Machine-learning estimates, not calculations

ML-predicted HSE06 hybrid DFT run on HfO2 (space group P21/c), Ti migration by the interstitial mechanism, monoclinic, charge +3 finished: migration barrier = 2.63 eV